Estimates, from a fitted model

Columns: ML-estimated band gap energy [electron-volts]; ML-estimated total thermal conductivity [W/(m K)]; ML-estimated isotropic shear modulus [GPa]; ML-estimated formation enthalpy [eV/at.]
ZrNI0.04Cl0.96 is 2.74, 6.4, 30, -2.1
Cu2CdGeS2.41Se1.59 is 1.73, 1.64, 26, -0.47
K0.92Rb0.08ClO3 is 7.94, 1.21, 9, -0.8
GeS0.1O1.9 is 4.66, 10.3, 33, -1.9
Gd2O5Se2Ti2 is 1.17, 2.44, 52, -3.1
BaN2Ti is 1.64, 5.4, 49, -1.5
Ca0.6Mg2.4Sb2 is 0.96, 2.27, 23, -0.67
GeRhV (F-43m) is 0.62, 12.7, 67, -0.49